Calculated results with some random noise added

Compound & Case & Method & Neutral binding energy [eV] \\
\hline
Hf0.5Zr0.5O2 in hafnia's polar orthorhombic form, with Hf and Zr in alternate (001) planes & C on O's site next to Y on Hf's site & approximate HSE06 & 2.84 \\